Surrogate-model predictions:

| Compound | Functional | Remark | Electron injection barrier [eV] |
|---|---|---|---|
| NbB on a CdZnTe2(001) substrate | ML-r2SCAN with HSE06 band edges | this method failed a lab check | 0.89 |
| LaGe on SiGe(110) | ML-r2SCAN with HSE06 band edges | this method failed a lab check | 0.70 |
| VIr on H-terminated diamond(001) | ML-r2SCAN with HSE06 band edges | this method failed a lab check | 4.60 |
| ScNi on an O-terminated diamond(110) substrate | ML-r2SCAN with HSE06 band edges | this method failed a lab check | 3.58 |